Formula	Method	GB segregation free energy [eV]
Al solute in Rh at 900 K	ML-DFT-r2SCAN	-0.16
Fe solute in Ti at 400 K	ML-DFT-r2SCAN	-0.39
In solute in Cu at 850 K	ML-DFT-r2SCAN	-0.54
Cd solute in Mo at 650 K	ML-DFT-r2SCAN	-1.00
N solute in Cu at 800 K	ML-DFT-r2SCAN	-0.57
Hg solute in Cu at 500 K	ML-DFT-r2SCAN	-0.54
Os solute in Pt at 500 K	ML-DFT-r2SCAN	0.01
Ni in Mo at 750 K	ML-DFT-r2SCAN	-1.20
Br solute in Pt at 600 K	ML-DFT-r2SCAN	-0.99
C solute in Pd at 500 K	ML-DFT-r2SCAN	-0.27
gallium in hexagonal close-packed cobalt at 850 K	ML-DFT-r2SCAN	-0.17
Re in Pd at 400 K	ML-DFT-r2SCAN	-0.19
Hg solute in Ag at 500 K	ML-DFT-r2SCAN	-0.14
F in Ta at 550 K	ML-DFT-r2SCAN	-1.44
Nb in Ir at 550 K	ML-DFT-r2SCAN	-0.34
Bi in Mo at 850 K	ML-DFT-r2SCAN	-1.60
S solute in Pt at 550 K	ML-DFT-r2SCAN	-1.23
Zr solute in Al at 650 K	ML-DFT-r2SCAN	-0.43
Tl in hcp Co at 600 K	ML-DFT-r2SCAN	-0.83
La solute in Pd at 400 K	ML-DFT-r2SCAN	-1.01
Sb solute in Mo at 500 K	ML-DFT-r2SCAN	-1.16
K solute in Pt at 500 K	ML-DFT-r2SCAN	-1.33
O solute in Ag at 400 K	ML-DFT-r2SCAN	-0.42
Re solute in Ti at 450 K	ML-DFT-r2SCAN	-0.43